Estimates, from a fitted model

Columns: ML-estimated Poissons ratio; ML-estimated thermal conductivity [W/(cm K)]; ML-estimated Debye temperature Θ_D [K]; ML-estimated volume modulus [GPa]; ML-estimated highest optical phonon frequency [cm^-1]
Ca0.8Ba0.2I2O2 (P-3m1) 0.31 0.011 177 29 670
Pt$_{3}$SrAs (P4/nmm) 0.33 0.12 189 120 230
bromine trichloride 0.27 0.011 140 7.0 463
GaCrCu$_{2}$S$_{4}$ 0.31 0.019 304 79 402
NiGa$_{3}$ 0.27 0.32 350 100 279
SnTi$_{6}$SiC$_{4}$ 0.20 0.30 681 170 685
V$_{2}$Cs$_{3}$YO$_{8}$ 0.28 0.016 275 44 925
Li$_{3}$C$_{20}$ 0.23 1.8 665 130 1614